Estimates, from a fitted model

Table. ML-estimated bandgap [electronvolts].
LiLa3Cl2O4: 5.55
Zr0.2Ti0.8SnSe3: 0.69
RbCaF2.76H0.24: 10.18
LiBiSe2: 0.21
pyrochlore dysprosium ruthenate: 0.61
Cd3SeO6: 3.20
CdIn0.04Ga0.96SbS: 1.11
BiI0.55Br0.45 [C2/m, #12]: 0.14